Values estimated by a neural network for real and hypothetical materials

[ML-optB86b-vdW] Hf3Nb3Co9S20 [C2/m]: density of states at the Fermi energy = 0.34 per eV per atom